This document contains no calculations or measurements, only machine-learned estimates of what each named method would give. Some random noise has been added.

[estimated DFT-r2SCAN] The interface segregation energy (referenced to the dopant inside the semiconductor, negative if the best interface site attracts it) for the F interstitial at the ZrGe/SiGe(001) interface (remark: an idealized interface) is -1.2 eV.
Here the best-site segregation energy (interface minus semiconductor interior) for the Zr interstitial at the Nb3Ge/Si(111) interface (remark: an idealized interface) is given by estimated DFT-r2SCAN as -3.5 eV.
At the estimated DFT-r2SCAN level, the segregation energy (best interface site versus semiconductor bulk, negative values favour pile-up) for interstitial Zr at the boundary between Si(001) and a film of NiZn (remark: an idealized interface) is -2.5 eV.
Density functional theory with estimated DFT-r2SCAN puts the segregation energy for the Pt interstitial at the interface between ErSi and Ge(110) (remark: an idealized interface) at -2.8 eV.
In this work, the energy of segregation (dopant at the optimal interface site minus dopant in the semiconductor) for an interstitial vanadium atom located at the Ge(001)/VNi2 (relaxed from COD 1523674) boundary (remark: an idealized interface) at the estimated DFT-r2SCAN level is about -2.6 eV.
Estimated DFT-r2SCAN | the H interstitial where YGa (relaxed from COD 2310244) meets Si(111) (remark: an idealized interface) | energy of segregation (dopant at the optimal interface site minus dopant in the semiconductor) | about -3.67 eV
The table lists the estimated DFT-r2SCAN segregation energy (final minus initial energy as the dopant leaves the semiconductor interior for the best interface site) for an extra O atom between lattice sites placed at the a-Sc0.6La0.4O1.5-on-Si(001) interface (remark: an idealized interface; a learned potential made the glass) as -1.22 eV.
The predicted energy of segregation (dopant at the optimal interface site minus dopant in the semiconductor) for the As_Si substitutional defect at the junction of SrSi and SiGe(110) (remark: an idealized interface), using estimated DFT-r2SCAN, is -1.8 eV.
Checked the estimated DFT-r2SCAN segregation energy for interstitial Ta at the Si(110) face beneath a layer of La (fcc) (remark: an idealized interface) and got -2.1 eV.
The table lists the estimated DFT-r2SCAN interfacial segregation energy (energy at the preferred interface site, taking the semiconductor interior as zero) for an interface between Bi and Si(001) containing W at an interstitial site (remark: an idealized interface) as about -0.4 eV.
Note on the Nb interstitial sitting between the Ir2Si film and the Si(110) surface (remark: an idealized interface): dopant segregation energy with estimated DFT-r2SCAN is -2.6 eV.
